AlGaAs (Al fraction 0.75)/SiGe (Ge fraction 0.25) interface, coherently strained to (110)-oriented Si0.75Ge0.25
functional: ML-HSE06 + SOC
remark: this method failed a lab check
valence band step from the second layer to the first layer: -0.21 eV

SiGe (Ge fraction 0.75)/InGaAs (In fraction 0.5) interface, coherently strained to (001)-oriented GaAs
functional: ML-HSE06 + SOC
remark: this method failed a lab check
valence band step from the second layer to the first layer: 0.19 eV

SiGe (Ge fraction 0.71875)/Al0.625Ga0.375As0.5Sb0.5 interface, coherently strained to (110)-oriented In0.325Ga0.675As
functional: ML-HSE06 + SOC
remark: this method failed a lab check
valence band step from the second layer to the first layer: 0.29 eV

InAs/GaP on InAs(001)
functional: ML-HSE06 + SOC
remark: this method failed a lab check
valence band step from the second layer to the first layer: -0.13 eV

In0.4375Ga0.5625As0.375Sb0.625/InAs0.5P0.5 on In0.625Al0.375As(001)
functional: ML-HSE06 + SOC
remark: this method failed a lab check
valence band step from the second layer to the first layer: 0.79 eV

In0.875Al0.125As0.0625P0.9375/In0.9375Ga0.0625P on GaP(001)
functional: ML-HSE06 + SOC
remark: this method failed a lab check
valence band step from the second layer to the first layer: -0.04 eV

InAlAs (In fraction 0.75)/InAlSb (In fraction 0.0625) interface, coherently strained to (001)-oriented InP
functional: ML-HSE06 + SOC
remark: this method failed a lab check
valence band step from the second layer to the first layer: -0.60 eV

GaAsP (P fraction 0.5)/In0.5Al0.125Ga0.375As0.6875Sb0.3125 interface, coherently strained to (001)-oriented GaP
functional: ML-HSE06 + SOC
remark: this method failed a lab check
valence band step from the second layer to the first layer: -0.92 eV